These calculated values have been blurred a little, so none is exact.

Here the segregation energy (from the interior of Si) for Cu_i at the Ge/Si(110) heterointerface (incorporated dose: 1.59x10^14 at/cm2) (remark: another sort of site lies lower) is given by approximate r²SCAN as -0.02 eV.
Note that the approximate r2SCAN (VASP, on a learned potential's structure, mesh ang: 32) segregation energy per defect for the O-decorated Σ11(113) Cu GB (interstitial positions 1 and 2 occupied, 2-fold cell) is -0.47 eV.
In the case of a complex of a substitutional fluorine impurity at the oxygen site and a substitutional niobium impurity at the hafnium site in monoclinic HfO$_{2}$ (P2$_{1}$/c), the transition level below conduction band (+2/+1) from approximate HSE06 is about 2.51 eV.
With the approximate r²SCAN functional, the segregation energy (from the interior of Si) for H as an interstitial at the interface of Si0.75Ge0.25 on Si(001) (0.84×10¹⁴ per cm²) (remark: the alloy is an ordered stand-in) works out to about 0.0 eV.
The short answer is that the approximate r²SCAN metastable transition level above valence band (+2/+1) for C on N's site next to Sc on Al's site in wurtzite AlN (P63mc) is about -0.3 eV.
Our approximate r²SCAN estimate of the vacancy formation energy for vacancy-assisted diffusion of substitutional zirconium on ruthenium sites in hcp Ru is 2.57 eV.
At the approximate r²SCAN level, the solute-vacancy binding energy (positive if they attract) for vacancy-assisted diffusion of substitutional zinc on copper sites in fcc Cu is about 0.13 eV.
Evaluating the work of separation for the N-ended Ta$_{2}$N($\bar{1}$2$\bar{1}$1)–CoAl(110) interface with approximate r2SCAN+rVV10 gives 3.64 J/m².
For reference, the approximate LDA (Quantum ESPRESSO, on a learned potential's structure, mesh ang: 31) segregation energy per defect for the S-doped Mo Σ3(112) GB (substitution at the open site) is -0.89 eV.
In this work, the binding energy (positive if they attract) (H_i(-1) + H_i(+1) → H_i–H_i(0)) for interstitial H next to interstitial H in h-BN (P63/mmc) at the approximate r²SCAN level is 2.90 eV.
If you need the metastable transition level below conduction band (+2/+1) for Ga on Zn's site next to N on O's site in InGaZnO4 (P2/m, an ordered alloy), approximate HSE06 gives 2.90 eV.
Based on approximate r²SCAN, the segregation energy at the deepest site for Tc solute in Ni at 650 K is estimated at -0.2 eV.
Applied to monolayer WS2 on Ir(110) (remark: this method failed a lab check: a barrier's change between two contacts, against spectra), approximate r2SCAN+rVV10 with HSE06 band edges gives the hole barrier as 1.07 eV.
The entry for monolayer MgAl$_{2}$S$_{4}$ stacked on monolayer ZrS$_{3}$ (remark: this method failed a lab check: barrier for holes) records the approximate r2SCAN+rVV10 with HSE06 band edges hole barrier from the lower sheet into the upper as -0.91 eV.
Entry for monoclinic Y$_{2}$SiO$_{5}$(11$\bar{1}$) with a hexagonal Na$_{3}$Sb(10$\bar{1}$0) overlayer: approximate r2SCAN+rVV10 with HSE06 band edges conduction offset (film less substrate) = -1.41 eV.
